A fitted model's guesses (not calculations):

Formula & Theory & Remark & Electron barrier from the first layer into the second [eV] \\
\hline
Al$_{0.375}$Ga$_{0.625}$As$_{0.375}$Sb$_{0.625}$/In$_{0.1875}$Al$_{0.8125}$As$_{0.75}$Sb$_{0.25}$ heterojunction grown on GaAs(001) & ML-HSE06+SOC & this method failed a lab check & -0.23 \\
Hg$_{0.5625}$Mg$_{0.4375}$Se$_{0.1875}$Te$_{0.8125}$/Hg$_{0.375}$Cd$_{0.3125}$Mg$_{0.3125}$Te heterojunction grown on CdTe(001) & ML-HSE06+SOC & this method failed a lab check & 0.22 \\
AlAs$_{0.8125}$P$_{0.1875}$/Al$_{0.5625}$Ga$_{0.4375}$As heterojunction grown on In$_{0.5}$Ga$_{0.5}$As(001) & ML-HSE06+SOC & this method failed a lab check & 0.25 \\
Si0.09375Ge0.90625/Si on Si0.5Ge0.5(001) & ML-HSE06+SOC & this method failed a lab check & -0.65 \\
Al$_{0.875}$Ga$_{0.125}$N/In$_{0.125}$Ga$_{0.875}$N heterojunction grown on GaN(0001) & ML-HSE06+SOC & this method failed a lab check & -1.46 \\
GaAs/Hg0.5Zn0.5S0.6875Se0.3125 on InP(001) & ML-HSE06+SOC & this method failed a lab check & -0.43 \\
InAs/In$_{0.8125}$Al$_{0.1875}$As heterojunction grown on GaSb(001) & ML-HSE06+SOC & this method failed a lab check & 0.25 \\
GaP/Al$_{0.8125}$Ga$_{0.1875}$As heterojunction grown on GaAs(001) & ML-HSE06+SOC & this method failed a lab check & 0.17 \\
AlAs$_{0.5}$Sb$_{0.5}$/InAs$_{0.5}$P$_{0.5}$ heterojunction grown on GaSb(001) & ML-HSE06+SOC & this method failed a lab check & -0.83 \\
In$_{0.9375}$Ga$_{0.0625}$As/In$_{0.375}$Al$_{0.625}$As$_{0.4375}$Sb$_{0.5625}$ heterojunction grown on In$_{0.75}$Al$_{0.25}$As(001) & ML-HSE06+SOC & this method failed a lab check & 1.13 \\
AlAs/GaP heterojunction grown on GaAs(001) & ML-HSE06+SOC & this method failed a lab check & -0.07 \\
Si$_{0.9375}$Ge$_{0.0625}$/Si$_{0.59375}$Ge$_{0.40625}$ heterojunction grown on GaAs(110) & ML-HSE06+SOC & this method failed a lab check & 0.22 \\
In$_{0.25}$Al$_{0.75}$As/In$_{0.5625}$Al$_{0.3125}$Ga$_{0.125}$As heterojunction grown on InP(110) & ML-HSE06+SOC & this method failed a lab check & -0.47 \\
In$_{0.75}$Ga$_{0.25}$As$_{0.4375}$P$_{0.5625}$/In$_{0.125}$Al$_{0.875}$As$_{0.625}$P$_{0.375}$ heterojunction grown on InP(001) & ML-HSE06+SOC & this method failed a lab check & 0.41 \\
AlAs$_{0.25}$Sb$_{0.75}$/Al$_{0.625}$Ga$_{0.375}$As$_{0.4375}$Sb$_{0.5625}$ heterojunction grown on InP(001) & ML-HSE06+SOC & this method failed a lab check & 0.17 \\
Si$_{0.21875}$Ge$_{0.78125}$/ZnSe heterojunction grown on InP(001) & ML-HSE06+SOC & this method failed a lab check & 0.27 \\
Zn$_{0.1875}$Cd$_{0.5625}$Mg$_{0.25}$S$_{0.9375}$Te$_{0.0625}$/In$_{0.875}$Al$_{0.125}$As heterojunction grown on InP(001) & ML-HSE06+SOC & this method failed a lab check & -0.39 \\
Hg$_{0.6875}$Zn$_{0.1875}$Cd$_{0.125}$Te/Cd$_{0.8125}$Mg$_{0.1875}$Te heterojunction grown on GaSb(110) & ML-HSE06+SOC & this method failed a lab check & 0.80 \\
In$_{0.125}$Ga$_{0.875}$Sb/AlSb heterojunction grown on Al$_{0.9375}$Ga$_{0.0625}$Sb(001) & ML-HSE06+SOC & this method failed a lab check & 0.63 \\
In$_{0.375}$Al$_{0.5}$Ga$_{0.125}$N/In$_{0.1875}$Ga$_{0.8125}$N heterojunction grown on GaN(10$\bar{1}$0) & ML-HSE06+SOC & this method failed a lab check & -0.02 \\
InAs$_{0.125}$P$_{0.875}$/In$_{0.375}$Al$_{0.625}$As$_{0.5}$Sb$_{0.5}$ heterojunction grown on GaSb(001) & ML-HSE06+SOC & this method failed a lab check & 0.64 \\
CdS0.25Se0.375Te0.375/InP on CdSe0.75Te0.25(001) & ML-HSE06+SOC & this method failed a lab check & -0.05 \\
Ge/GaAs$_{0.6875}$P$_{0.3125}$ heterojunction grown on Al$_{0.9375}$Ga$_{0.0625}$As(001) & ML-HSE06+SOC & this method failed a lab check & 0.16 \\
Al0.5Ga0.5As0.0625P0.9375/Hg0.125Zn0.5Mg0.375Se on GaAs(001) & ML-HSE06+SOC & this method failed a lab check & -0.13 \\
Al$_{0.75}$Ga$_{0.25}$Sb/In$_{0.1875}$Al$_{0.8125}$As$_{0.5}$Sb$_{0.5}$ heterojunction grown on InP(001) & ML-HSE06+SOC & this method failed a lab check & 0.04 \\
In$_{0.4375}$Al$_{0.5625}$As$_{0.5625}$P$_{0.4375}$/GaAs$_{0.375}$P$_{0.625}$ heterojunction grown on GaAs(001) & ML-HSE06+SOC & this method failed a lab check & 0.01 \\
Zn$_{0.3125}$Cd$_{0.6875}$Se/Cd$_{0.5625}$Mg$_{0.4375}$S$_{0.1875}$Se$_{0.8125}$ heterojunction grown on Zn$_{0.625}$Cd$_{0.375}$Se(001) & ML-HSE06+SOC & this method failed a lab check & 0.32 \\
In0.9375Ga0.0625As0.9375P0.0625/In0.3125Al0.6875As0.875P0.125 on AlSb(001) & ML-HSE06+SOC & this method failed a lab check & 0.85 \\
AlAs/In$_{0.125}$Al$_{0.8125}$Ga$_{0.0625}$P heterojunction grown on GaAs(001) & ML-HSE06+SOC & this method failed a lab check & -0.29 \\
Zn0.9375Mg0.0625Se/Hg0.5Zn0.5S on GaAs(001) & ML-HSE06+SOC & this method failed a lab check & -1.04 \\
Hg$_{0.125}$Mg$_{0.875}$Te/CdTe heterojunction grown on Zn$_{0.25}$Cd$_{0.75}$Se(001) & ML-HSE06+SOC & this method failed a lab check & -0.54 \\
Al$_{0.125}$Ga$_{0.875}$P/In$_{0.9375}$Al$_{0.0625}$P heterojunction grown on AlAs$_{0.625}$P$_{0.375}$(001) & ML-HSE06+SOC & this method failed a lab check & -0.11 \\